Estimates, from a fitted model

Columns: ML-estimated band-gap energy [eV]; ML-estimated fusion temperature [K]; ML-estimated static permittivity; ML-estimated enthalpy of formation [eV/atom]; ML-estimated maximum zone-centre phonon frequency [cm⁻¹]
PrTm3O6: 5.0, 2500, 16.3, -3.9, 627
Ba3(SeBr)2: 3.7, 1400, 9.7, -2.5, 155
Al4SnS7: 3.4, 1300, 13.6, -1.2, 516
Ba2Mn4O9F2: 1.8, 1700, 15.0, -2.5, 733
Ba3Sn(InSe4)2: 2.0, 1300, 13.0, -1.4, 255
MnAsS3: 2.1, 930, 12.3, -0.53, 410
Na14As2N6O3: 2.3, 980, 9.1, -0.69, 792
CsNbTe2O7: 3.7, 1200, 35.3, -1.9, 897